ML estimates for real and hypothetical materials.

At the ML-r2SCAN+rVV10, averaged at 300 K level, ZnBe2S3 in Fdd2, #43 shows an avg. m_h* of 0.81 m0.

At the ML-r2SCAN level, NiScO4 in C2/c, #15 shows an effective mass of holes of 2.74 m0.

According to ML-r2SCAN+rVV10, CaSn3Te4 in Cmmm, #65 has an effective mass of holes of 0.120 m0.

According to ML-r2SCAN+rVV10, Ag3VSe4 in I-43m, #217 has an effective mass of holes of 0.81 m0.

At the ML-r2SCAN level, CsRb3Cd2Pb2 in Pm, #6 shows an effective mass of holes of 1.35 m0.

At the ML-r2SCAN+rVV10 level, Sr(NH3)2Cl2 in C2/m shows an effective mass of holes of 2.79 m0.

At the ML-r2SCAN+rVV10 level, RbSeH in P21/m, #11 shows an effective mass of holes of 1.55 m0.

According to ML-r2SCAN, BaAgScSeS2 in Cmcm, #63 has an effective mass of holes of 0.68 m0.